Within ML-r2SCAN+rVV10, a tetragonal Ba4As2O(001)/hexagonal AuSn(10-10) junction (remark: this method failed a lab check) is found to have a work of separation per unit area of 1.0 J/m2.
a cubic Cu(110)/trigonal MgO2H2(0001) junction was studied in ML-r2SCAN+rVV10 (remark: this method failed a lab check), where its work of separation per unit area equals 0.5 J/m2.
a rhombohedral PtCoO2(0001)/4H SiC(11-20) junction was studied in ML-r2SCAN+rVV10 (remark: this method failed a lab check), where its work of separation per unit area equals 5.4 J/m2.
a cubic TbZn(110)/cubic Cu(100) junction, lattice match 3 was studied in ML-r2SCAN+rVV10 (remark: this method failed a lab check), where its work of separation per unit area equals 2.9 J/m2.
P4/nmm BiOCl(001) on P63/mmc Ti3SiC2(10-12) was studied in ML-r2SCAN+rVV10 (remark: this method failed a lab check), where its work of separation per unit area equals 0.8 J/m2.
a cubic Na2Te(110)/orthorhombic GeAsSe(001) junction was studied in ML-r2SCAN+rVV10 (remark: this method failed a lab check), where its work of separation per unit area equals 0.2 J/m2.
Within ML-r2SCAN+rVV10, P63/mmc MoSe2(0001) on R-3m MgCN2(01-12) (remark: this method failed a lab check) is found to have a work of separation per unit area of 0.3 J/m2.
a cubic Co2MnSn(111)/cubic MnS(100) junction was studied in ML-r2SCAN+rVV10 (remark: this method failed a lab check), where its work of separation per unit area equals 2.4 J/m2.
a cubic CuAu3(110)/orthorhombic W2C(010) junction, lattice match 2 was studied in ML-r2SCAN+rVV10 (remark: this method failed a lab check), where its work of separation per unit area equals 3.7 J/m2.
a hexagonal Zr5Ge3(10-10)/tetragonal CdGeAs2(110) junction was studied in ML-r2SCAN+rVV10 (remark: this method failed a lab check), where its work of separation per unit area equals 2.7 J/m2.
a cubic Nb(100)/trigonal SnS2(0001) junction was studied in ML-r2SCAN+rVV10 (remark: this method failed a lab check), where its work of separation per unit area equals 4.4 J/m2.
I41/amd Mo2N(001) on Pnma GeS(100) was studied in ML-r2SCAN+rVV10 (remark: this method failed a lab check), where its work of separation per unit area equals 1.6 J/m2.
a hexagonal YSi2(10-11)/orthorhombic ZrGe2(010) junction was studied in ML-r2SCAN+rVV10 (remark: this method failed a lab check), where its work of separation per unit area equals 2.2 J/m2.
a tetragonal NbBO4(110)/monoclinic La2Si2O7(011) junction was studied in ML-r2SCAN+rVV10 (remark: this method failed a lab check), where its work of separation per unit area equals 0.5 J/m2.
Fm-3m Cu(110) on Fd-3m LiZn(100) was studied in ML-r2SCAN+rVV10 (remark: this method failed a lab check), where its work of separation per unit area equals 2.5 J/m2.
Within ML-r2SCAN+rVV10, a cubic NbFeSb(110)/cubic GaSb(111)A junction, lattice match 2 (remark: this method failed a lab check) is found to have a work of separation per unit area of 2.1 J/m2.
Within ML-r2SCAN+rVV10, a monoclinic ZnV2O6(10-1)/cubic Ir(111) junction, lattice match 2 (remark: this method failed a lab check) is found to have a work of separation per unit area of 1.4 J/m2.
an orthorhombic BaCu2Se2(001)/trigonal BaMg2Bi2(0001) junction was studied in ML-r2SCAN+rVV10 (remark: this method failed a lab check), where its work of separation per unit area equals 1.2 J/m2.
a cubic ZrN(100)/cubic KZnF3(100) junction was studied in ML-r2SCAN+rVV10 (remark: this method failed a lab check), where its work of separation per unit area equals 1.8 J/m2.
a tetragonal BaWO4(001)/orthorhombic PtGe(001) junction was studied in ML-r2SCAN+rVV10 (remark: this method failed a lab check), where its work of separation per unit area equals 0.7 J/m2.
Within ML-r2SCAN+rVV10, a cubic GeTe(100)/orthorhombic BaPd(010) junction (remark: this method failed a lab check) is found to have a work of separation per unit area of 1.1 J/m2.
Within ML-r2SCAN+rVV10, a rhombohedral Bi2Te2S(0001)/cubic Co2FeAl(100) junction (remark: this method failed a lab check) is found to have a work of separation per unit area of 1.9 J/m2.
Within ML-r2SCAN+rVV10, an orthorhombic CdP2(100)/rhombohedral B6As(10-11) junction (remark: this method failed a lab check) is found to have a work of separation per unit area of 1.7 J/m2.
a hexagonal LiNbO2(0001)/cubic InP(110) junction was studied in ML-r2SCAN+rVV10 (remark: this method failed a lab check), where its work of separation per unit area equals 0.6 J/m2.